Predictions of a model fitted to DFT for materials that may not exist (not simulated directly).

[ML-DFT-HSE06] YSc2Al3Se3O3 (space group C2/m), Zr on Y's site (remark: further charges may be stable): charge-state transition level (+/0) referenced to the VBM = 0.61 eV
[ML-DFT-r2SCAN] MnCo3B2 (space group Pma2), (010) surface: work function Φ = 4.47 eV
[ML-HSE06 + SOC] In0.5Ga0.5Sb/Al0.625Ga0.375Sb on In0.0625Ga0.9375Sb(001) (remark: this method failed a lab check): valence-band offset (In0.5Ga0.5Sb minus Al0.625Ga0.375Sb) = 0.42 eV
[ML-DFT-HSE06] stillwellite-type SrBAsO5 (remark: without LO-TO splitting): highest-frequency Γ mode without LO–TO splitting = 1132 cm^-1
[ML-r²SCAN+rVV10] film of P-31m CdAs2O6 (10-10) on Pnma ScAlO3 (100) (remark: this method failed a lab check): W_sep = 1.81 J/m^2
[ML-DFT-HSE06] monoclinic Bi6 I3 O21 Rh1 Y2 (space group Cc), oxygen vacancy (remark: further charges may be stable): charge-state transition level (+/0) referenced to the VBM = 1.53 eV
[ML-DFT-r2SCAN] monoclinic Cu3 O16 P4 Sr3 (space group C2/c): CBM effective mass = 22.6 m_e
[ML-DD-RSH-CAM] cubic Cd1 Se1 (space group F-43m), bromine-for-selenium substitution (remark: further charges may be stable): charge-state transition level (0/−) referenced to the VBM = 2.50 eV
[ML-DFT-r2SCAN] orthorhombic Ca1 Ga2 O4 (space group Pnma), (100) face: E_vac − E_VBM = 4.37 eV
[ML-RPBE] tetragonal As3 Bi1 Co2 Ti8 (space group I4/mcm), (110) face: OOH adsorption energy using the revised PBE functional of Hammer, Hansen and Nørskov = 2.12 eV
[ML-DFT-HSE06] Rb8Nb2CoPt2O11 (space group Pna21): estimated band gap = 2.22 eV
[ML-DFT-r2SCAN] Ag4Zn5Fe2 (space group P-1): ΔEf = 0.06 eV atom⁻¹
[ML-DFT-r2SCAN] monoclinic P2 S6 Sb1 Tl1 (space group P2_1): ion-clamped dielectric constant = 6.42
[ML-DFT-r2SCAN] trigonal Al2 Ga1 (space group P-3m1), (10-12) face: work function Φ = 4.13 eV
[ML-r²SCAN+U] triclinic Bi7 Fe4 S24 (space group P-1): ΔEf = -0.34 eV atom⁻¹
[ML-DFT-r2SCAN] orthorhombic Ce1 N5 Si3 (space group P2_12_12_1) (remark: without LO-TO splitting): highest-frequency Γ mode without LO–TO splitting = 1134 cm^-1